Machine-learning estimates for possibly hypothetical materials.

[ML-GGA-PBEsol] MgInSi in P21/m: shear modulus G = 22.1 GPa